Surrogate-model predictions

TaTe2(20-1) (C2/m) deposited on Ge2Sb2Te5(0001) (P-3m1) | estimated r2SCAN+rVV10 (remark: this method failed a lab check: work of separation) | work per unit area to separate the interface into two free surfaces: 0.29 J/m^2
P-6m2 TaN(10-11) on Pm-3m YbIn(110) | estimated r2SCAN+rVV10 | work per unit area to separate the interface into two free surfaces: 2.85 J/m^2
TaP(103) (I4_1md) deposited on Sb2Te3(0001) (R-3m) | estimated r2SCAN+rVV10 (remark: this method failed a lab check: work of separation) | work per unit area to separate the interface into two free surfaces: 0.55 J/m^2
Mo2GaC(0001) (P6_3/mmc) deposited on TiSe2(0001) (P-3m1) | estimated r2SCAN+rVV10 | work per unit area to separate the interface into two free surfaces: 2.39 J/m^2
BaS(100) (Fm-3m) deposited on SnSe2(0001) (P-3m1) | estimated r2SCAN+rVV10 | work per unit area to separate the interface into two free surfaces: 0.41 J/m^2
CrB(010) (Cmcm) deposited on InP(110) (F-43m) | estimated r2SCAN+rVV10 (remark: this method failed a lab check: work of separation) | work per unit area to separate the interface into two free surfaces: 2.85 J/m^2
Ca3WO6(10-1) (P2_1/c) deposited on Si(111) (Fd-3m) | estimated r2SCAN+rVV10 | work per unit area to separate the interface into two free surfaces: 1.9 J/m^2
Ba(110) on Ca-ended CaSnO3(010) (orthorhombic perovskite structure) | estimated r2SCAN+rVV10 (remark: this method failed a lab check: a work of adhesion's change between two substrates) | reversible work per unit area to separate the interface into two free surfaces: 0.96 J/m^2
Tm2O2S(0001) (P-3m1) deposited on RbTbSe2(0001) (R-3m) | estimated r2SCAN+rVV10 | work per unit area to separate the interface into two free surfaces: 0.23 J/m^2
TiC(100) (Fm-3m) deposited on ZrAl3(001) (I4/mmm) | estimated r2SCAN+rVV10 | work per unit area to separate the interface into two free surfaces: 2.22 J/m^2
Ga(100) (Cmce) deposited on Ti(10-11) (P6_3/mmc) | estimated r2SCAN+rVV10 | work per unit area to separate the interface into two free surfaces: 3.36 J/m^2
Ta2C(10-10) (P-3m1) deposited on MgSiN2(100) (Pna2_1) | estimated r2SCAN+rVV10 (remark: this method failed a lab check: work of separation) | work per unit area to separate the interface into two free surfaces: 4.03 J/m^2